Compound; Symmetry; Method; Rigidity modulus [GPa]
rhombohedral K₂PdO₆H₆; R-3; ML-r²SCAN; 20.4